Machine-learning estimates, not calculations

[ML-r2SCAN+rVV10] V2C (010) covered by Ag (100): interface separation energy = 2.5 J/m2
[ML-r2SCAN+rVV10] P63/mmc Ti2AlC(0001) on P212121 BeO2H2(011) (remark: this method failed a lab check: work of separation): interface separation energy = 1.75 J/m2
[ML-r2SCAN+rVV10] Fd-3m NdPt2(110) on Fd-3m YPt2(110): interface separation energy = 3.91 J/m2
[ML-r2SCAN+rVV10] HfC (110) with a Ni (111) overlayer (remark: this method has passed no lab check, and failed one on pairs that react): work of interfacial separation per unit area = 4.6 J/m2